Surrogate-model predictions (not calculations)

Within ML-HSE06, NaCs2SbBr6 (space group P-3m1) is found to have a predicted energy gap of 3.19 eV.

Within ML-r2SCAN+rVV10, HfZrOxNy glass (Hf:Zr = 56:44, O:N = 57:43) (remark: a learned potential made the glass) is found to have a volumetric mass density of 8.07 g/cm3.

Within ML-r2SCAN, the (103) surface of ThTe (space group I41md) is found to have a surface energy σ of 0.86 J/m2.

Within ML-r2SCAN, TeTiOxNy glass (Te:Ti = 70:30, O:N = 57:43) (remark: a learned potential made the glass) is found to have a static k value of 25.1.

Bi18Ge12S46Sb24 glass was studied in ML-r2SCAN+rVV10 (remark: a learned potential made the glass), where its modulus of elasticity in tension equals 24.2 GPa.

Ru3NiFe2 (space group Pmma) was studied in ML-r2SCAN, where its modulus of rigidity (G) equals 110 GPa.

Within ML-r2SCAN, La2SeS2 (space group P2_1/c) (at 300 kelvin) is found to have an isotopically pure κ_ph of 2.26 W/m-K.

Within ML-r2SCAN+rVV10 with HSE06 band edges, PtSe2(0001) (P-3m1)/AgAlO2(11-20) (P6_3/mmc) (remark: this method failed a lab check) is found to have a φ_Bn of 1.86 eV.